Na12Np3Zn2GaNO17 (Cmc21), at a temperature of 300 K
functional: ML-r²SCAN
isotopically pure lattice thermal conductivity: 2.02 W/m-K

Ba2CrSbO6 (Fm-3m), at 300 K
functional: ML-r2SCAN+U
isotopically pure lattice thermal conductivity: 10.1 W/m-K